Approximate values: calculated results with some random noise added.

Our approximate hybrid DFT (HSE06) estimate of the energy barrier for three-dimensional migration for La migration by the interstitial mechanism in Y3Al5O12 (Ia-3d, garnet, charge +3) (remark: r2SCAN's barrier changed by -0.34 eV from the smaller supercell to the larger, so it may not be converged in the cell's size; In r2SCAN a form with the displaced host atom further from the guest, or the host further rearranged, lies up to 0.4 eV below the lowest compact form) is 1.77 eV.
With approximate hybrid DFT (HSE06), the (0 0 1) in-plane migration barrier for diffusion of the Ca(Al)-v(Al) complex in wurtzite aluminum nitride (P63mc, no. 186, net charge -4) (remark: The guest and the vacancy have formal charges of one sign, so they may repel, and be kept together only by the definition) is about 2.6 eV.
In the case of Zr migration by the interstitial mechanism in GaN (P63mc, wurtzite, charge +4) (remark: In r2SCAN a form with the displaced host atom further from the guest, or the host further rearranged, lies up to 0.2 eV below the lowest compact form), the (0 0 1) in-plane migration barrier from approximate DFT (r2SCAN) is about 1.38 eV.
Approximate DFT (r2SCAN) (0 0 1) in-plane migration barrier for interstitial In (In(i)) diffusion in wurtzite aluminum nitride (P63mc, no. 186, singly positive) (remark: r2SCAN's barrier changed by +0.47 eV from the smaller supercell to the larger, so it may not be converged in the cell's size): about 0.28 eV.
The approximate DFT (r2SCAN) value of the energy barrier for three-dimensional migration for diffusion of the Ag(Ru)-v(Ru) complex in hcp ruthenium (P63/mmc, no. 194) is 2.3 eV.
For interstitial S (S(i)) diffusion in rhombohedral yttrium oxyfluoride (R-3m, no. 166, doubly positive) (remark: In r2SCAN a form with the displaced host atom further from the guest, or the host further rearranged, lies up to 0.6 eV below the lowest compact form; In r2SCAN the search met a form with two or more host atoms on other elements' sites, 2.3 eV under the path's top), the (0 0 1) in-plane migration barrier at the approximate hybrid DFT (HSE06) level of theory is 1.67 eV.
Approximate hybrid DFT (HSE06) puts the migration barrier Em in the [0 0 1] direction for interstitial Mg (Mg(i)) diffusion in α-quartz germanium dioxide (P3121, no. 152, doubly positive) at about 0.2 eV.
The energy barrier for three-dimensional migration that approximate hybrid DFT (HSE06) assigns to vanadium migration by the interstitial mechanism in Ge (Fd-3m, diamond-cubic, charge +2, unpaired electrons: 3) is about 0.67 eV.
Evaluating the energy barrier for three-dimensional migration for interstitial Mo (Mo(i)) diffusion in zinc-blende gallium phosphide (F-43m, no. 216, net charge 0) (remark: If the spin changes on the way, to 4 unpaired electrons, the barrier in r2SCAN could be as low as 1.72 eV; If the spin changes on the way, to 4 unpaired electrons, the barrier in HSE06 could be as low as 1.74 eV; If the spin changes on the way, to 2 unpaired electrons, the barrier in r2SCAN in the smaller cell could be as low as 2.10 eV) with approximate hybrid DFT (HSE06) gives 2.72 eV.
What does approximate hybrid DFT (HSE06) give for the migration barrier Em in the [0 0 1] direction of interstitial K (K(i)) diffusion in α-quartz silica (P3221, no. 154, singly positive)? 0.1 eV.
The short answer is that the approximate hybrid DFT (HSE06) migration barrier Em in the [0 0 1] direction for interstitial W (W(i)) diffusion in α-quartz germanium dioxide (P3121, no. 152, doubly positive) (remark: r2SCAN's barrier changed by +0.51 eV from the smaller supercell to the larger, so it may not be converged in the cell's size; In r2SCAN a form with the displaced host atom further from the guest, or the host further rearranged, lies up to 0.1 eV below the lowest compact form) is about 1.67 eV.
For the migration barrier Em in the [0 0 1] direction of F migration by the interstitial mechanism in SnO2 (P42/mnm, rutile, charge -1), approximate DFT (r2SCAN) yields about 0.12 eV.
The predicted energy barrier for three-dimensional migration for interstitial Li (Li(i)) diffusion in zinc-blende cadmium telluride (F-43m, no. 216, singly positive), using approximate DFT (r2SCAN), is about 0.93 eV.
If approximate hybrid DFT (HSE06) is used for Cl migration by the interstitial mechanism in LaAlO3 (R-3c, rhombohedral, charge +1), the resulting energy barrier for three-dimensional migration is 2.51 eV.
With the approximate hybrid DFT (HSE06) functional, the (0 0 1) in-plane migration barrier for interstitial Hf (Hf(i)) diffusion in wurtzite beryllium oxide (P63mc, no. 186, doubly positive) works out to about 1.99 eV.
The approximate DFT (r2SCAN) prediction for the migration barrier Em in the [0 0 1] direction of interstitial Ar (Ar(i)) diffusion in zircon-type hafnium silicate (I41/amd, no. 141, net charge 0) is about 0.0 eV.
Approximate hybrid DFT (HSE06) puts the (0 0 1) in-plane migration barrier for interstitial Cu (Cu(i)) diffusion in tetragonal tin monoxide (P4/nmm, no. 129, singly positive) at about 0.58 eV.
For reference, the approximate DFT (r2SCAN) migration barrier Em in the [0 1 0] direction for interstitial Sb (Sb(i)) diffusion in orthorhombic yttrium fluoride (Pnma, no. 62, triply positive) is about 1.35 eV.
